- V-Mn-Rh compound V3MnRh4 [Amm2, orthorhombic]: ML-r2SCAN meta-GGA shear modulus G 88 GPa
- LaInSn6 [P4/mmm]: ML-r2SCAN meta-GGA shear modulus G 13.8 GPa
- hafnium beryllium germanide Hf3BeGe3 [C2/m, monoclinic]: ML-r2SCAN meta-GGA shear modulus G 88 GPa
- Ba7Gd3Ge7B14BrO46 [R3c]: ML-r2SCAN meta-GGA shear modulus G 46.0 GPa